Rough figures, taken from calculations and perturbed at random

At the approximate HSE06 level, Ta on Hf's site next to Y on Hf's site in HfO2 (Pca21) shows a transition level ε(+/0) measured down from the CBM of 5.89 eV.